At the ML-r²SCAN level, Lu16Sc12NiRh9 in Fm-3m shows a formation energy of -0.54 eV atom⁻¹.
At the ML-r2SCAN+rVV10 with HSE06 band edges level, monolayer h-BN on HfTe2 (remark: this method failed a lab check) shows an electron injection barrier of 3.75 eV.
According to ML-r2SCAN+rVV10, the TiN(110)/single-layer InSe contact has a work of separation without relaxation of 2.42 J/m^2.
At the ML-r²SCAN level, the largely disordered Sc3Pt–HfO2 interface, with 4.5 interfacial O atoms per nm² (remark: a learned potential made the glass; this method failed a lab check) shows an eWF of 3.44 eV.
According to ML-r²SCAN, CsPaV2O8 in P-3m1 has an effective mass of a hole (m*_h) of 3.3 m0.
According to ML-r2SCAN+rVV10, a Cu3Sn(001)/SnS(100) stack (remark: this method failed a lab check) has an ideal work of separation of 0.58 J/m^2.
According to ML-r2SCAN+rVV10, double-layer AgBiP2S6 (remark: this method failed a lab check) has a W_sep of 0.267 J/m^2.
At the ML-r2SCAN+rVV10 level, the (001) facet of monoclinic Ca2BN in C2/m shows a surface formation energy of 0.58 J/m^2.